Properties predicted by machine learning for real and hypothetical materials

Formula; Symmetry; Method; Remark; Highest optical phonon frequency at Γ [cm-1]
C8H7NO3; Pc; ML-r2SCAN+rVV10; without LO-TO splitting; 3259
TiMoF8; Cmmm; ML-r2SCAN+U; without LO-TO splitting; 733
Rb6NaHg3Se8; P21; ML-r2SCAN+rVV10; without LO-TO splitting; 257
AgInSnO4; I-4; ML-r2SCANh; without LO-TO splitting; 719